- hexagonal Sn₃Mn (space group P6₃/mmc): ML-OFR2 saturation magnetization 0.018 T
- monoclinic VCs₂Br₄F₂ (space group Cm): ML-r2SCAN+U and HSE06 square of the maximum thickness-mode electromechanical coupling factor 3.18 %
- Li2MgPd3O8 (space group R-3m): ML-r2SCAN and r2SCAN+rVV10 highest polar LO phonon frequency 680 1/cm
- trigonal Ta₃Pr₃LiNa₂K₃O₁₅ (space group P3): ML-r2SCAN shifted to the HSE06 gap threshold energy for direct absorption of 10 per micrometer 6.22 eV
- monoclinic C₂H₇CuNS₆Al₂ (space group P2₁/c): ML-r2SCAN+rVV10 shifted to the HSE06 gap Abbe number 15.0
- Mg3Sn2Ga2 (space group P-1): ML-r²SCAN elastic stiffness C13 35 GPa
- orthorhombic tellurium tetrachloride (space group Pbca): ML-r2SCAN+rVV10 mean vibrational frequency 150 1/cm
- AlAs₀.₃₁₂₅Sb₀.₆₈₇₅–In₀.₇₅Ga₀.₂₅As₀.₅₆₂₅Sb₀.₄₃₇₅ heterointerface, pseudomorphic on In₀.₉₃₇₅Al₀.₀₆₂₅As(001): ML-HSE06+SOC estimated band gap E_g of AlAs₀.₃₁₂₅Sb₀.₆₈₇₅ 1.41 eV
- orthorhombic AlBi₃Te₆ (space group Cmc2₁): ML-r2SCAN shifted to the HSE06 gap+SOC ideal solar cell efficiency η (thickness L = 0.5 μm, direct absorption) 11.9 %
- hexagonal Cu₃PtRh₂Y₃ (space group P-62m): ML-r²SCAN imaginary part of the dielectric constant at a wavelength of 633 nm 20.5
- tetragonal ordered Na₀.₅Li₀.₅AlTe₂ (space group I-4): ML-r2SCAN+SOC E_g (r2SCAN+SOC) 2.71 eV
- orthorhombic Ir₂PrC₂ (space group Fddd): ML-r²SCAN longitudinal speed of sound 4.82 km s⁻¹